Surrogate-model predictions

compound; method; remark; result
Im3̄m Ta (110)/Im3̄m Cs (110); surrogate r2SCAN+rVV10; -; work per unit area to separate the interface into two free surfaces 0.8 J/m²
Fm3̄m Rb₂PbCl₆ (100)/I4₁/a AgTcO₄ (001); surrogate r2SCAN+rVV10; -; work per unit area to separate the interface into two free surfaces 0.2 J/m²
Pm3̄m NiAl (111)/Fm3̄m Al (100); surrogate r2SCAN+rVV10; -; work per unit area to separate the interface into two free surfaces 3.5 J/m²
Ca (001)/Na₂O (110) interface; surrogate r2SCAN+rVV10; this method failed a lab check: a work of adhesion's change between two substrates; reversible work per unit area to separate the interface into two free surfaces 1 J/m²
P6₃/mmc Hf (0001)/Pnma IrSi (010); surrogate r2SCAN+rVV10; -; work per unit area to separate the interface into two free surfaces 5.3 J/m²
Pnnm OsP₂ (101)/P4̄m2 InGaAs₂ (100) [zincblende (110)]; surrogate r2SCAN+rVV10; -; work per unit area to separate the interface into two free surfaces 1.5 J/m²
Pm3̄m FeRh (100)/P6₃/mmc Ti₃SiC₂ (0001); surrogate r2SCAN+rVV10; -; work per unit area to separate the interface into two free surfaces 4.4 J/m²
I4/mcm CuAl₂ (110)/P6₃/mmc Zr (101̄0); surrogate r2SCAN+rVV10; -; work per unit area to separate the interface into two free surfaces 3.3 J/m²
I4/m Ti₄O₅ (001)/P4/mcc NbTe₄ (100); surrogate r2SCAN+rVV10; -; work per unit area to separate the interface into two free surfaces 1.2 J/m²
P6₃/mmc Mg (0001)/Fdd2 Y₃Ge₅ (001); surrogate r2SCAN+rVV10; -; work per unit area to separate the interface into two free surfaces 1.5 J/m²
Cmce LaOS (110)/P3̄m1 PtS₂ (0001); surrogate r2SCAN+rVV10; -; work per unit area to separate the interface into two free surfaces 0.5 J/m²
P63/mmc PdTe(10-11) on I4/mmm Rb2HgO2(001); surrogate r2SCAN+rVV10; this method failed a lab check: work of separation; work per unit area to separate the interface into two free surfaces 0.3 J/m²
Mo(110) on AlN(11−20) (wurtzite structure); surrogate r2SCAN+rVV10; this method failed its lab check; reversible work per unit area to separate the interface into two free surfaces 2.5 J/m²
Fm3̄m Na₂Se (111)/R3̄c Ga₂O₃ (0001); surrogate r2SCAN+rVV10; -; work per unit area to separate the interface into two free surfaces 1.7 J/m²
P6₃/mmc PdTe (101̄0)/P3̄m1 Sb₂Te (0001); surrogate r2SCAN+rVV10; -; work per unit area to separate the interface into two free surfaces 0.4 J/m²
Pm3̄m AuZn (100)/Pn3̄m Ag₂O (100); surrogate r2SCAN+rVV10; this method failed a lab check: work of separation; work per unit area to separate the interface into two free surfaces 2.8 J/m²
Fd3̄m LaPt₂ (111)/P6₃/m Ti₃Se₄ (101̄0); surrogate r2SCAN+rVV10; -; work per unit area to separate the interface into two free surfaces 2.2 J/m²
F4̄3m CdSe (100)/P3₁21 BaZnO₂ (101̄2); surrogate r2SCAN+rVV10; -; work per unit area to separate the interface into two free surfaces 1.6 J/m²
Im-3m Na(110) on P42/mnm MgF2(110); surrogate r2SCAN+rVV10; this method failed a lab check: work of separation; work per unit area to separate the interface into two free surfaces 0.6 J/m²
Pm3̄m NbIr₃ (111)/Pm3̄m MgAu (110); surrogate r2SCAN+rVV10; -; work per unit area to separate the interface into two free surfaces 3.3 J/m²
P3̄m1 ZrTe₂ (0001)/P4₂/mnm IrO₂ (100); surrogate r2SCAN+rVV10; -; work per unit area to separate the interface into two free surfaces 0.4 J/m²
Pd (001)/Ca-terminated CaZrO₃ (010) interface; surrogate r2SCAN+rVV10; this method failed a lab check: a work of adhesion's change between two substrates; reversible work per unit area to separate the interface into two free surfaces 1.3 J/m²
Pnma GeSe (100)/P6₃mc BeO (101̄0); surrogate r2SCAN+rVV10; -; work per unit area to separate the interface into two free surfaces 0.4 J/m²